Neural-network predictions for known or invented materials (not simulated directly):

Compound  Space group  Case  Method  Remark  Result
tetragonal CaGaAlSe4  P4/nbm, No. 125  -  ML-r2SCAN+rVV10  without LO-TO splitting  top optical phonon 407 cm-1
Y4Te3Se2S2  C2/m  -  ML-r2SCAN+rVV10  -  mean electron mass 0.48 m_e
orthorhombic Cs2HgS2  Pbam, No. 55  (100) face  ML-r2SCAN  -  ionization energy 3.85 eV
MgGa4O7  I-4  Mg migration by the interstitial mechanism, charge: 2, path: the easiest  ML-HSE06 on a learned potential's paths  -  migration barrier 1.25 eV
amorphous Ge42As16Te13Se29 (at.%)  -  -  ML-r2SCAN+rVV10  a learned potential made the glass  formation energy -0.03 eV/atom
monoclinic ordered Sn0.5Si0.5S2  C2/m, No. 12  -  ML-r2SCAN  -  electronic permittivity by r2SCAN 6.26
Sn–Ge0.21875Si0.78125 heterointerface, (001) orientation, at the in-plane lattice constant of Si0.375Ge0.625  -  -  ML-HSE06 + SOC  this method failed a lab check  electron barrier from the first layer into the second -0.40 eV
Mo2N in contact with InGaAs2 (001)  -  -  ML-r2SCAN with HSE06 band edges  this method failed a lab check  electron barrier -0.10 eV
amorphous Hf61Al39 oxynitride with 20% N  -  -  ML-r2SCAN+rVV10  a learned potential made the glass  Young's modulus 162 GPa
P63/mmc Ru(10-11) on I4/mmm Y2BiO2(001), fit 2  -  -  ML-r2SCAN+rVV10  this method failed a lab check  work of separation 3.46 J/m²
hexagonal SrCo2Al9  P6/mmm, No. 191  -  ML-r2SCAN  -  bulk modulus 92 GPa
amorphous (Al2O3)0.493(TiO2)0.507  -  -  ML-r2SCAN+rVV10  a learned potential made the glass  formation energy -3.25 eV/atom
hexagonal MgB2 (10-11) contact on tetragonal CaGeN2 (100)  -  -  ML-r2SCAN+rVV10 with HSE06 band edges  this method failed a lab check  electron barrier 2.04 eV
Os3Rh–amorphous ZrO2 interface  -  -  ML-r2SCAN  a learned potential made the glass  unrelaxed work of separation 2.10 J/m²
P-31c Ti6O(10-10) on C2/m In2Ge2O7(110)  -  -  ML-r2SCAN+rVV10 with HSE06 band edges  this method failed a lab check  electron barrier -0.24 eV
1L-BiOBr/ZrTe2 interface  -  -  ML-r2SCAN+rVV10 with HSE06 band edges  this method failed a lab check  electron barrier 0.13 eV